Note: every value here is a machine-learned estimate of the named method's result; none was calculated or measured. Some random noise has been added.

For the best-site segregation energy of an extra Cu atom between lattice sites at the interface between ZrW2 (relaxed from COD 1540828) and Si(110) (remark: an idealized interface), ML-estimated r2SCAN yields about -2.5 eV.
For reference, the ML-estimated r2SCAN+rVV10 interfacial work of separation for In(101) in contact with fluorite-type NiSi2(110) across an interface containing Mn at a dose of 7.8e14 cm^-2 (remark: this method has passed no lab check, and failed one on pairs that react) is about 2.1 J/m2.
Here the total binding energy for a vacant site bordered by one Si and one Te in substitutional positions in Ge (Fd-3m) (remark: all defects neutral) is given by ML-estimated HSE06 as about 2.53 eV.
Checked the ML-estimated r2SCAN+rVV10 relaxed work of adhesion for the La(111)/W-ended tungsten carbide-type WC(0001) interface after the addition of 2.3 atoms of Cr per square nanometre (remark: this method has passed no lab check, and failed one on pairs that react) and got 2.95 J/m².
The ML-estimated HSE06 pair binding energy (neutral charge states, negative if unbound) for the Zn interstitial as a nearest neighbour of the Bi-on-Se substitution in ZnSe (F-43m) is about 2.41 eV.
For zinc-blende GaP with the Hf-on-Ga substitution sitting right next to one Al atom in an interstitial position, we find the ML-estimated HSE06 neutral-pair binding energy to be about 0.7 eV.
For a single N interstitial as a nearest neighbour of substitutional Cu on the Sn site in SnO, the binding energy (energy released when two neutral defects form a neutral pair) at the ML-estimated HSE06 level of theory is about 0.3 eV.
[ML-estimated r2SCAN] The best-site segregation energy (interface minus semiconductor interior) for an interstitial O atom at the interface that Si(110) forms with Hf (remark: an idealized interface) is -2.0 eV.
